Values estimated by a neural network for real and hypothetical materials.

Ni(111) on Si-ended Ti3SiC2(0001) (312 MAX structure) by ML-r2SCAN+rVV10 (remark: this method failed a lab check) => work of separation 4.45 J/m²
(112) V₂FeIr surface (space group P4/nmm) by ML-r2SCAN meta-GGA => work function 4.21 eV
AlCl₂ bilayer by ML-r2SCAN+rVV10 (remark: this method failed a lab check) => work of separation 0.146 J/m²
K₂ThCl₆ (space group C2/c) by ML-HSE06 hybrid DFT => estimated band gap 5.78 eV
P-gold(I) bromide by ML-HSE06 hybrid DFT => electronic permittivity 5.22
Ru₂Pd₃Sb₅ (space group C2/m) by ML-r2SCAN+rVV10 => shear modulus 54 GPa
CsRa₂NaIn₄Te₉ (space group C2/c) by ML-HSE06+D3 => estimated band gap 1.99 eV
InP(100)–Sc₂Pt interface by ML-r2SCAN meta-GGA => interface energy -0.73 J/m²
(0001) Pb₄Sb₂O₇ surface (space group R-3m) by ML-r2SCAN meta-GGA => surface energy 0.05 J/m2
amorphous Ga50Mg8Se29Te13 by an ML model of a learned potential => density 4.67 g/cm³
BeZnCo₂S₈ (space group P6₃/mcm) by ML-r2SCAN meta-GGA => plasma frequency 2.28 eV
Ba₂PuO₂(SbO₄)₂ (space group C2/m) by ML-r2SCAN meta-GGA => hole mass 12.8 m_e